Estimates, from a fitted model

Columns: ML-estimated bandgap [eV]; ML-estimated ε_0; ML-estimated bulk modulus B [GPa]; ML-estimated Debye characteristic temperature [K]; ML-estimated formation energy [eV/atom]
CuPd(CP)₄, 2.2, 6.0, 37.9, 240, 0.49
Li₇O₂Cl₃, 7.0, 9.7, 50, 560, -2.08
Al0.53Ga0.47As, 2.1, 11.5, 75, 360, -0.52
Sb₀.₈₅W₀.₁₅SeI, 1.4, 43.8, 20.5, 140, -0.25
CuGa0.93In0.07S2, 2.4, 9.2, 88, 340, -0.73
K₃Ni₂Cl₇, 3.2, 5.9, 21.2, 220, -1.65
K₃Tb₃Eu₂Cd₃Te₁₁, 1.6, 12.5, 26.8, 150, -1.35
HoSbPt, 0.16, 18.6, 125, 260, -1.29
Cd₉Fe₆Hg₂S₂₀, 1.5, 12.9, 52, 220, -0.59
Ga₀.₂₂In₁.₇₈Se₃ [P6₁], 2.0, 12.2, 33.0, 190, -0.66
YAgO2, 3.7, 9.8, 116, 300, -2.53
LiAs3H3C3ClO3, 3.7, 6.2, 14.4, 240, -0.60
BaMgNiWO6, 3.1, 15.1, 149, 450, -2.55
Cs₄Hf₃S₁₄, 2.6, 9.2, 21.5, 180, -1.32
Y₀.₂Al₀.₈N, 4.5, 13.1, 168, 700, -1.64
K11Mn6CuCl25, 3.6, 6.5, 20.1, 220, -1.91
NaBiSO, 1.5, 43.3, 46.1, 230, -1.15
Mn₀.₁₁Al₀.₈₉N, 5.1, 9.8, 198, 820, -1.55
Sr₃Ag₂(SiS₄)₂, 3.1, 11.8, 52, 280, -1.42
DyMgSe3, 2.0, 14.9, 57, 240, -1.70
KMgCl₃, 7.9, 7.4, 29.3, 290, -2.29
Sb₂S₀.₀₇Se₂.₉₃, 1.2, 84, 29.9, 170, -0.26
KSc₄BiSe₆S₂, 1.2, 23.0, 54, 240, -1.59
MgFeSO, 1.9, 10.6, 86, 390, -1.67